Machine-learning estimates, not calculations

crystal, case, theory, remark, (-/+) charge transition level below the CBM [eV]
monoclinic HfO2, As-vacancy pair (As(O)–V(Hf)), surrogate DFT-HSE06, shallow levels aren't counted, 2.86